We used a machine-learned model to estimate what the named method would give for every value below; these are not calculations or measurements. Some random noise has been added.

Modelling Bi on the Ge sublattice at the buried interface of YNi-covered Ge(110) (remark: an idealized interface) with surrogate r2SCAN, one finds that the segregation energy is -1.40 eV.
For interstitial Cu at the interface of Y5Sn3 on Si(001) (remark: an idealized interface), we find the surrogate r2SCAN segregation energy (energy change on moving the dopant from inside the semiconductor to its most stable interface site) to be -1.55 eV.
Next is a single P atom replacing Si at the junction of ScGe (CrB type) and Si(110) (remark: an idealized interface), where surrogate r2SCAN puts the segregation energy (dopant energy at the best interface site minus that inside the semiconductor) at -2.0 eV.
[surrogate r2SCAN] The interfacial segregation energy (energy at the preferred interface site, taking the semiconductor interior as zero) for Pd at an interstitial site placed at the RhSi-on-Ge(001) interface (remark: an idealized interface) is about -1.6 eV.
This section concerns P occupying one Si site placed at the Hf2Si-on-SiGe(001) interface (remark: an idealized interface), whose interface segregation energy (lowest-energy interface site minus semiconductor bulk site) in surrogate r2SCAN is about -1.4 eV.
Property: interfacial dopant segregation energy; system: an interface between NiSb and Si(001) containing W at an interstitial site (remark: an idealized interface); surrogate r2SCAN value: -3.2 eV.
In the surrogate r2SCAN description of the Ga_Si substitutional defect in the interfacial region of ScGe (CrB type)/Si(110) (remark: an idealized interface), the interface segregation energy (lowest-energy interface site minus semiconductor bulk site) is about -0.95 eV.
For reference, the surrogate r2SCAN bulk-to-interface transfer energy (dopant energy at the best interface site minus that in the semiconductor) for interstitial Ru placed at the W5Si3 (W5Si3 type)-on-Si(111) interface (remark: an idealized interface) is about -2.9 eV.
Question: For an extra Ta atom between lattice sites in the interfacial region of Ti2AlC (MAX phase)/SiGe(001) (remark: an idealized interface), what is the segregation energy in surrogate r2SCAN? Answer: -3.4 eV.
The short answer is that the surrogate r2SCAN segregation energy (best interface site versus semiconductor bulk, negative values favour pile-up) for an extra Cl atom between lattice sites at the plane of contact between Mo3Ge and Si(110) (remark: an idealized interface) is -1.1 eV.
Note that the surrogate r2SCAN segregation energy (energy change on moving the dopant from inside the semiconductor to its most stable interface site) for a single Al atom replacing Si in the interfacial region of Li/Si(001) (remark: an idealized interface) is -1.5 eV.
Estimated interfacial dopant segregation energy for S occupying one Si site at the boundary between SiGe(110) and a film of Ru (remark: an idealized interface) (surrogate r2SCAN): -2.7 eV.
